Compound & Theory & Remark & Energy per unit area required to separate the layers [J/m^2] \\
\hline
two-layer SnAs$_{2}$S$_{4}$ & ML-r²SCAN+rVV10 & this method failed a lab check & 0.297 \\
two-layer In$_{2}$Se$_{5}$ & ML-r²SCAN+rVV10 & this method failed a lab check & 0.317 \\
two-layer Al$_{2}$Ge$_{2}$O$_{5}$(OH)$_{4}$ & ML-r²SCAN+rVV10 & this method failed a lab check & 0.402 \\
two-layer Ca(OH)$_{2}$(H$_{2}$O) & ML-r²SCAN+rVV10 & this method failed a lab check & 0.580 \\
two-layer Pb$_{3}$As$_{2}$I$_{6}$ & ML-r²SCAN+rVV10 & this method failed a lab check & 0.230 \\
two-layer ZrNbS$_{4}$ & ML-r²SCAN+rVV10 & this method failed a lab check & 0.328 \\
two-layer Sb$_{2}$Se$_{3}$ & ML-r²SCAN+rVV10 & this method failed a lab check & 0.302 \\
two-layer Cu$_{2}$WS$_{4}$ & ML-r²SCAN+rVV10 & this method failed a lab check & 0.274 \\